Machine-learning estimates, not calculations

the cubic TaRuSb(110)/orthorhombic YCrO3(001) interface was studied in ML-estimated r2SCAN+rVV10, where its work of separation W_sep equals 2.36 J/m².

the hexagonal Pd2Si(0001)/cubic ScPt3(111) interface was studied in ML-estimated r2SCAN+rVV10, where its work of separation W_sep equals 3.33 J/m².

the cubic ThN(100)/tetragonal FeF2(110) interface was studied in ML-estimated r2SCAN+rVV10 (remark: this method failed a lab check: work of separation), where its work of separation W_sep equals 2.27 J/m².

the tetragonal Hf5Te4(110)/cubic ScPdSb(110) interface was studied in ML-estimated r2SCAN+rVV10 (remark: this method failed a lab check: work of separation), where its work of separation W_sep equals 1.26 J/m².

P-3m1 Sm2O2S(0001) on F-43m ZnS(111)B was studied in ML-estimated r2SCAN+rVV10, where its work of separation W_sep equals 0.58 J/m².

the orthorhombic SrSnO3(010)/cubic NdN(100) interface was studied in ML-estimated r2SCAN+rVV10, where its work of separation W_sep equals 2.15 J/m².

the hexagonal MoN(10-10)/tetragonal Cu2ZnGeSe4(001) interface was studied in ML-estimated r2SCAN+rVV10 (remark: this method failed a lab check: work of separation), where its work of separation W_sep equals 1.26 J/m².

the cubic HfRu(110)/tetragonal TiAl3(112) interface was studied in ML-estimated r2SCAN+rVV10, where its work of separation W_sep equals 3.89 J/m².

6H SiC(10-10) on I4/mmm Ba2PbO4(001) was studied in ML-estimated r2SCAN+rVV10, where its work of separation W_sep equals 1.47 J/m².

Within ML-estimated r2SCAN+rVV10, Sc(0001)/C40-structured VSi2(0001) (remark: this method has passed no lab check, and failed one on pairs that react) is found to have a work of separation W_sep of 3.52 J/m².

the cubic YNi2(111)/orthorhombic Cu3Al(100) interface was studied in ML-estimated r2SCAN+rVV10, where its work of separation W_sep equals 3.15 J/m².

the cubic Rh2P(110)/rhombohedral Sb2Te3(0001) interface was studied in ML-estimated r2SCAN+rVV10 (remark: this method failed a lab check: work of separation), where its work of separation W_sep equals 1.19 J/m².